Surrogate-model predictions

Compound & System & Method & Remark & Trap level E$_t$ − E$_v$ (−1/+1) [eV] \\
\hline
monoclinic hafnium(IV) oxide & As$_{\mathrm{O}}$–Sn$_{\mathrm{Hf}}$ complex & ML-predicted HSE & shallow levels aren't counted & 2.33 \\